Machine-learning estimates, not calculations

At the surrogate r2SCAN+rVV10 level, CrB-type nickel monoboride (010) deposited on D0a Cu3Al (001) shows a work of separation of 2.7 J/m².
According to surrogate r2SCAN+rVV10, trigonal platinum diselenide (0001) deposited on cubic Nb3Pt (111) has a work of separation of 2.7 J/m².
According to surrogate r2SCAN+rVV10, Fm-3m Ag(100) on P63/mmc MnSb(10-10) has a work of separation of 1.5 J/m².
At the surrogate r2SCAN+rVV10 level, tetragonal tin (100) deposited on hexagonal Pt2B (0001) shows a work of separation of 2.7 J/m².
At the surrogate r2SCAN+rVV10 level, Cmcm LaRh(001) on I4/mmm BaO2(001) (remark: this method failed a lab check: work of separation) shows a work of separation of 2.4 J/m².
At the surrogate r2SCAN+rVV10 level, orthorhombic gadolinium scandate (100) deposited on orthorhombic lanthanum gallate (001) shows a work of separation of 2.9 J/m².
At the surrogate r2SCAN+rVV10 level, orthorhombic titanium digermanide (010) deposited on α-W (110) shows a work of separation of 4 J/m².
At the surrogate r2SCAN+rVV10 level, WC-type zirconium monotelluride (10-10) deposited on hexagonal niobium gallium carbide (0001) shows a work of separation of 2.4 J/m².
According to surrogate r2SCAN+rVV10, the platinum (001)–zinc metatitanate (0001) (ilmenite structure) interface (remark: this method failed a lab check: a work of adhesion's change between two substrates) has a work of separation of 1.2 J/m².
At the surrogate r2SCAN+rVV10 level, cubic Co2MnSi (111) deposited on orthorhombic Ca3GeO (110) (remark: this method failed a lab check: work of separation) shows a work of separation of 2.4 J/m².
According to surrogate r2SCAN+rVV10, cubic iridium (111) deposited on cubic PtAl (111) has a work of separation of 4 J/m².
At the surrogate r2SCAN+rVV10 level, P4/mmm TiAlN2(001) [rock salt (100)] on F-43m LiZnN(110) (remark: this method failed a lab check: work of separation) shows a work of separation of 1.9 J/m².